Surrogate-model predictions

Crystal	Method	Remark	Work of separation [J/m²]
Pm-3m HoTl(100) on Pm-3m ErMg(111)	ML-r2SCAN+rVV10	-	2.41
PrCd(111)/Lu(0001)	ML-r2SCAN+rVV10	-	2.04
Ta3B2(100)/SiC2N4(110)	ML-r2SCAN+rVV10	this method failed a lab check: work of separation	1.18
ZnSnP2(110)/AlGaAs2(100) [zincblende (110)]	ML-r2SCAN+rVV10	-	1.98